Machine-learning estimates, not calculations

ML-predicted r2SCAN gives S migration by the interstitial mechanism in Si2N2O [Cmc21] (orthorhombic, charge +2) a migration barrier of 1.01 eV.
ML-estimated HSE06 gives diffusion of interstitial Hf in 4H-carborundum (q = +2) a migration barrier of 2.45 eV.
ML-predicted HSE06 predicts that an interstitial Cu atom complexed with an In-for-W substitution in 2H-tungsten(IV) sulfide has a pair binding energy (In(W) (q = -2) + Cu(i) (q = +1) -> (In(W)–Cu(i)) (q = -1), isolated defects minus complex) of 1.07 eV.
estimated HSE06 gives an interstitial O atom complexed with a Li-for-Ga substitution in gallium monophosphide a pair binding energy (Li(Ga) (q = -1) + O(i) (q = 0) -> (Li(Ga)–O(i)) (q = -1), isolated defects minus complex) of 0.67 eV.
ML-predicted HSE06 gives a Ga-for-Si substitution complexed with a C-for-Si substitution in beta-trisilicon tetranitride [No. 176] a pair binding energy (C(Si) (q = -2) + Ga(Si) (q = -1) -> (C(Si)–Ga(Si)) (q = -3), isolated defects minus complex) of -0.63 eV.
estimated HSE06 gives a Te-for-O substitution complexed with a S-for-O substitution in zinc monoxide a pair binding energy (S(O) (q = 0) + Te(O) (q = +1) -> (S(O)–Te(O)) (q = +1), isolated defects minus complex) of 0.4 eV.
surrogate HSE06 predicts that a Zr-for-Zn substitution complexed with a N-for-O substitution in monoclinic indium gallium zinc oxide [No. 10] (long-range-ordered alloy) (remark: shallow levels aren't counted) has a double donor level (+2/+1) below Ec of 2.17 eV.
estimated HSE06 gives Zn on Al's site next to interstitial Fe in alpha-Al2O3 [R-3c] (remark: shallow levels aren't counted) an acceptor level (0/-1) above Ev of 5.46 eV.
ML-predicted HSE06 predicts that an interstitial H atom complexed with a Ca-for-Si substitution in α-quartz silicon(IV) oxide (remark: shallow levels aren't counted) has a donor level (+1/0) above Ev of 1.54 eV.
ML-estimated HSE06 gives a S-for-As substitution complexed with a Hf-for-Ga substitution in gallium monoarsenide a pair binding energy (neutral pair from neutral constituents, isolated defects minus complex) of 0.3 eV.
surrogate HSE06 gives a Hf vacancy defect complexed with a Sb-for-Zr substitution in monoclinic ordered Hf0.5Zr0.5O2 [No. 7] (long-range-ordered alloy) a pair binding energy (neutral pair from neutral constituents, isolated defects minus complex) of 3.19 eV.
ML-estimated r2SCAN predicts that diffusion of interstitial Ti in bixbyite yttrium sesquioxide (q = +1) has a migration barrier of 1.88 eV.